Estimates, from a fitted model

compound | ML-estimated melting point [K]
Tl<sub>2</sub>GeB<sub>2</sub>Se<sub>6</sub>: 816
Ni2Al7: 1167
SnS<sub>2</sub>O<sub>7</sub>: 665
monoclinic I<sub>2</sub>O<sub>7</sub> (space group C2/c, No. 15): 483
Te<sub>2</sub>N<sub>17</sub>: 328
SnCl<sub>4</sub>: 290
H<sub>2</sub>Ge<sub>2</sub>O<sub>3</sub>: 503
ScK<sub>3</sub>Cl<sub>6</sub>: 954
Ba<sub>2</sub>Te<sub>5</sub>: 1172
SnNi<sub>2</sub>TiSm: 1544
In<sub>2</sub>GdYb: 1392
Cs<sub>1.7</sub>Rb<sub>0.3</sub>HfF<sub>6</sub>: 952
NaTe2: 679
HoGaO3: 2112
Eu2I: 1258
SrCsI<sub>3</sub>: 899
ZnAl: 747
CdO<sub>4</sub>Sc<sub>2</sub>: 2269
CaP: 1697
KTbCl4: 923
MnNaO<sub>4</sub>: 625
SbF<sub>5</sub>: 374
PbBi<sub>2</sub>: 528
Ni<sub>2</sub>Fe<sub>2</sub>DyCa: 1237